# Predictions of a model fitted to DFT for known or invented materials (not calculations)

[ML-r²SCAN] hexagonal Ca₆Zn₃Ag₃MoIr₅Au₆ (P6̄m2): ρλ product along the least favorable axis = 40.8 ×10⁻¹⁶ Ω m²
[ML-r²SCAN] TiCuGa (P-6m2): Im ε_inter at ħω = 1.5 eV = 25.1
[ML-r²SCAN] monoclinic Mn₆Al₂V₃Cu₄Ir₉ (P2/m): largest local spin moment inside an integration sphere = 3.55 μB
[ML-r²SCAN] tetragonal Mg₂Pt₄InGa₃ (P4̄m2): CIE L* = 83.4